About these data: all values are estimated by a machine-learned model of the named method and are neither calculated nor measured. Some random noise has been added.

For one O atom in an interstitial position placed at the Pt-on-Ge(111) interface (remark: an idealized interface), we find the ML-r2SCAN segregation energy (minimum dopant energy over interface sites minus its energy within the semiconductor) to be about -1.26 eV.
For the segregation energy (energy change on moving the dopant from inside the semiconductor to its most stable interface site) of RhSb (relaxed from COD 9009911) on Si(001) with an interstitial Zn atom at the interface (remark: an idealized interface), ML-r2SCAN yields -2.29 eV.
System: alpha-FeSi2 on SiGe(001) with substitutional In at the interface (remark: an idealized interface); functional: ML-r2SCAN; best-site segregation energy: -1.5 eV.
As for one Ga atom in place of a host Si atom at the plane of contact between NiAl (CsCl type) and Si(110) (remark: an idealized interface), the bulk-to-interface transfer energy (dopant energy at the best interface site minus that in the semiconductor) with ML-r2SCAN comes out at about -1.2 eV.
Density functional theory with ML-r2SCAN puts the interface segregation energy (lowest-energy interface site minus semiconductor bulk site) for Te at a site normally held by Ge at the boundary between Ge(001) and a film of Ti (remark: an idealized interface) at -3.1 eV.
